Machine-learning estimates, not calculations

We ran surrogate r²SCAN+rVV10 on FeAl6(001) [Cmcm]/MoS2(0001) [R3m] (remark: this method failed a lab check: work of separation) and found that its work of separation is 0.66 J/m². We ran surrogate r²SCAN+rVV10 on CoAl(110) [Pm-3m]/Sr(10-10) [P6_3/mmc] and found that its work of separation is 2.04 J/m². When TaRu(101) [P4/mmm]/Sb2S3(100) [Pnma] is calculated with surrogate r²SCAN+rVV10 (remark: this method failed a lab check: work of separation), the work of separation is 2.89 J/m². When KI(110) [Fm-3m]/WSe2(0001) [P6_3/mmc] is calculated with surrogate r²SCAN+rVV10, the work of separation is 0.21 J/m². We ran surrogate r²SCAN+rVV10 on Pnma HfSi(210) on I-42m NiSi3P4(100) (remark: this method failed a lab check: work of separation) and found that its work of separation is 2.04 J/m². We ran surrogate r²SCAN+rVV10 on Ru(0001) on YTaO4(−111) (M′-fergusonite structure) (remark: this method failed a lab check: a work of adhesion's change between two substrates) and found that its work of separation is 1.24 J/m². When PdCoO2(01-12) [R-3m]/Ru5Si3(110) [Pbam] is calculated with surrogate r²SCAN+rVV10, the work of separation is 2.61 J/m². We ran surrogate r²SCAN+rVV10 on Ru(0001) [P6_3/mmc]/CuInSe2(110) [I-42d] (remark: this method failed a lab check: work of separation) and found that its work of separation is 2.16 J/m².